Surrogate-model predictions

| compound | case | functional | remark | result |
|---|---|---|---|---|
| silicon | Ag on Si's site next to interstitial Na | estimated HSE06 | shallow levels aren't counted | energy of the +1/0 transition above the valence band top 0.37 eV |
| monoclinic HfO2 | Cu replacing a Hf atom next to Ti in place of one Hf atom | estimated HSE06 | shallow levels aren't counted | transition level above valence band (0/-1) 0.9 eV |